ML-GGA-PBEsol gives intermetallic ZrLi2 [No. 227] a room-temperature resistivity of 54 μΩ cm.